# Output of a DFT surrogate for materials that may not exist

Crystal, Space group, Functional, Estimated energy gap [eV]
trigonal CaGaSbO5, P-3m1, ML-DFT-HSE06, 4.13